ML-RPBE predicts that the (201) surface of tetragonal Nb$_{2}$MnPt$_{2}$ (P4/mbm, No. 127) has a DFT-RPBE adsorption energy E$_{ads}$ of Cl of -1.8 eV. ML-BEEF-vdW, on RPBE's structures predicts that the (001) surface of tetragonal NiBi$_{2}$As (P4mm, No. 99) has an E$_{ads}$(H) from BEEF-vdW of 0.5 eV. an ML model of the study of adsorption in HSE06+D4 (starting from r2SCAN's structures) gives the (102) surface of orthorhombic LiCuSe (Cmcm, No. 63) an adsorption energy ΔE_O calculated with HSE06+D4 of 1.8 eV. ML-DFT-r2SCAN gives the (101) surface of RbTiCdAs2 (P4222) a S adsorption energy (r2SCAN) of -1.9 eV.